According to ML-DFT-r2SCAN, BaHfAl2PdPt7 in P4/mmm, no. 123 has an interband ε2 (0.75 eV) of 35.1. According to ML-DFT-r2SCAN, ThPt8Au6 in Immm has an interband ε2 (0.75 eV) of 56. According to ML-DFT-r2SCAN, YbAlAu4 in P-6m2, no. 187 has an interband ε2 (0.75 eV) of 70. According to ML-DFT-r2SCAN, Hf3Ni2Zn3 in P-62m has an interband ε2 (0.75 eV) of 51.